Crystal & Symmetry & Case & Method & Remark & Result \\
\hline
Ti$_3$Re$_{23}$Si$_3$ & R3m & - & ML-r²SCAN & - & intraband plasma frequency 2.20 eV \\
InRhI$_6$ & C2 & - & ML-r2SCAN+rVV10 & - & CBM effective mass 1.50 m_e \\
Si/Al$_{0.9}$Ta$_{0.1}$O$_{1.6}$ interface & - & - & ML-r2SCAN with hybrid band edges & a learned potential made the glass; this method failed a lab check & conduction band discontinuity (insulator minus the semiconductor) 1.55 eV \\
amorphous Si94Co6 oxide & - & - & ML-r²SCAN & a learned potential made the glass & DC dielectric constant 3.92 \\
Si$_{0.37}$B$_{0.33}$Hf$_{0.3}$O$_{0.734}$N$_{0.734}$ glass & - & - & ML-r2SCAN with HSE06's shift & a learned potential made the glass; this method failed a lab check & estimated optical band gap E$_g$ from the Tauc plot 4.08 eV \\
La$_2$Pa$_2$FeRuO$_{12}$ & P-6 & - & ML-r²SCAN & - & valence-band hole effective mass 7.4 m_e \\
In0.1875Al0.0625Ga0.75As/MgS on GaAs(001) & - & - & ML-HSE06 with spin–orbit coupling & this method failed a lab check & conduction band offset of the second layer with respect to the first layer 0.66 eV \\
Y$_2$RhGa & P2$_1$/m & - & ML-r²SCAN & - & bulk modulus K 80 GPa \\
HfSb$_2$(210) surface & Pnma & - & ML-r2SCAN+rVV10 & - & surface energy per unit area 0.99 J/m2 \\
64.9SiO$_2$·27MgO·8.1Y$_2$O$_3$ glass & - & - & ML-r²SCAN & a learned potential made the glass & energy of formation per atom -3.06 eV/atom \\
AcInO$_2$Po & P2$_1$/m & - & ML-HSE & - & estimated bandgap energy 1.34 eV \\
67.1SnO$_2$·9.4In$_2$O$_3$·8.2Ga$_2$O$_3$·15.3SiO$_2$ glass & - & - & ML-r2SCAN+rVV10 & a learned potential made the glass & modulus of elasticity in tension 115 GPa \\
Ba$_3$Pb$_2$Be$_4$Ti$_4$O$_{17}$ & C2 & Mg$_{Be}$, Δμ at the growth limit of lowest defect ΔH$_f$ & ML-r2SCAN with HSE06 band edges & further charges may be stable & defect formation energy at mid-gap 0.65 eV \\
La3CoRu & P21/m & - & ML-r²SCAN & - & intraband plasma frequency 1.94 eV \\
TiRhPdZn & I-4m2 & - & ML-r²SCAN & - & intraband plasma frequency 4.49 eV \\
monoclinic GdTaO$_4$ (010) on top of hexagonal BN (0001) & - & - & ML-r2SCAN+rVV10 with HSE06 band edges & 4f levels left out & valence band offset of the film with respect to the substrate -1.82 eV \\